Neural-network predictions (not simulated directly).

[ML-r2SCAN with HSE06 band edges] NbSn2/AlN(0001) metal-semiconductor junction (remark: this method failed a lab check): hole injection barrier = 3.61 eV
[ML-r2SCAN with HSE06 band edges] VSi2 on H-terminated diamond(111) (remark: this method failed a lab check): hole injection barrier = 0.47 eV
[ML-r2SCAN with HSE06 band edges] RuB2/Ge(111) metal-semiconductor junction (remark: this method failed a lab check): hole injection barrier = 0.00 eV
[ML-r2SCAN with HSE06 band edges] La2Ni3/Ge(100) metal-semiconductor junction (remark: this method failed a lab check): hole injection barrier = 0.31 eV
[ML-r2SCAN with HSE06 band edges] PdBi2/GaN(000-1) metal-semiconductor junction (remark: this method failed a lab check): hole injection barrier = 1.32 eV
[ML-r2SCAN with HSE06 band edges] ScGa3/β-Ga2O3(010) metal-semiconductor junction (remark: this method failed a lab check): hole injection barrier = 4.08 eV
[ML-r2SCAN with HSE06 band edges] VPd3/AlGaN2(000-1) metal-semiconductor junction (remark: this method failed a lab check): hole injection barrier = 1.99 eV
[ML-r2SCAN with HSE06 band edges] PdAs2/Ga2AsSb(001) metal-semiconductor junction (remark: this method failed a lab check): hole injection barrier = 0.14 eV
[ML-r2SCAN with HSE06 band edges] V2Ga5/O-terminated diamond(110) metal-semiconductor junction (remark: this method failed a lab check): hole injection barrier = 1.93 eV
[ML-r2SCAN with HSE06 band edges] Zr3Cu4Si2/CdSe(000-1) metal-semiconductor junction (remark: this method failed a lab check): hole injection barrier = 1.36 eV
[ML-r2SCAN with HSE06 band edges] ScRe2/O-terminated diamond(100) metal-semiconductor junction (remark: this method failed a lab check): hole injection barrier = 1.85 eV
[ML-r2SCAN with HSE06 band edges] MoRh3/ZnTe(001) metal-semiconductor junction (remark: this method failed a lab check): hole injection barrier = 0.48 eV
[ML-r2SCAN with HSE06 band edges] Nb3Se4/β-Ga2O3(-201) metal-semiconductor junction (remark: this method failed a lab check): hole injection barrier = 3.99 eV
[ML-r2SCAN with HSE06 band edges] TiAl3/AlN(000-1) metal-semiconductor junction (remark: this method failed a lab check): hole injection barrier = 3.84 eV
[ML-r2SCAN with HSE06 band edges] NbTe2/Si(111) metal-semiconductor junction (remark: this method failed a lab check): hole injection barrier = 0.71 eV
[ML-r2SCAN with HSE06 band edges] Ni2B/AlGaAs2(110) metal-semiconductor junction (remark: this method failed a lab check): hole injection barrier = 0.94 eV
[ML-r2SCAN with HSE06 band edges] TiSb2/3C-SiC(110) metal-semiconductor junction (remark: this method failed a lab check): hole injection barrier = 1.79 eV
[ML-r2SCAN with HSE06 band edges] MnCu2Al on β-Ga2O3(100) (remark: this method failed a lab check): hole injection barrier = 4.10 eV
[ML-r2SCAN with HSE06 band edges] NiGa/Ge(110) metal-semiconductor junction (remark: this method failed a lab check): hole injection barrier = 0.09 eV
[ML-r2SCAN with HSE06 band edges] YCu5/Ge(100) metal-semiconductor junction (remark: this method failed a lab check): hole injection barrier = 0.33 eV
[ML-r2SCAN with HSE06 band edges] TaPd2/Ge(100) metal-semiconductor junction (remark: this method failed a lab check): hole injection barrier = 0.06 eV
[ML-r2SCAN with HSE06 band edges] PdCu/c-BN(110) metal-semiconductor junction (remark: this method failed a lab check): hole injection barrier = 3.01 eV
[ML-r2SCAN with HSE06 band edges] Pd3Sn/InAlAs2(001) metal-semiconductor junction (remark: this method failed a lab check): hole injection barrier = 0.72 eV
[ML-r2SCAN with HSE06 band edges] TiOs on CdSe(000-1) (remark: this method failed a lab check): hole injection barrier = 1.34 eV
[ML-r2SCAN with HSE06 band edges] Ta2C/Ge(100) metal-semiconductor junction (remark: this method failed a lab check): hole injection barrier = 0.15 eV
[ML-r2SCAN with HSE06 band edges] Y5Sn3/4H-SiC(0001) metal-semiconductor junction (remark: this method failed a lab check): hole injection barrier = 2.03 eV
[ML-r2SCAN with HSE06 band edges] PdAs2/ZnTe(110) metal-semiconductor junction (remark: this method failed a lab check): hole injection barrier = 0.64 eV
[ML-r2SCAN with HSE06 band edges] ZrIr3/ZnO(000-1) metal-semiconductor junction (remark: this method failed a lab check): hole injection barrier = 2.32 eV
[ML-r2SCAN with HSE06 band edges] Ta5B6/AlAs(110) metal-semiconductor junction (remark: this method failed a lab check): hole injection barrier = 1.30 eV
[ML-r2SCAN with HSE06 band edges] Ta5Si3 on ZnSe(001) (remark: this method failed a lab check): hole injection barrier = 1.20 eV
[ML-r2SCAN with HSE06 band edges] Hf2Pd/AlP(001) metal-semiconductor junction (remark: this method failed a lab check): hole injection barrier = 1.83 eV
[ML-r2SCAN with HSE06 band edges] Ni3B/F-terminated diamond(110) metal-semiconductor junction (remark: this method failed a lab check): hole injection barrier = 4.32 eV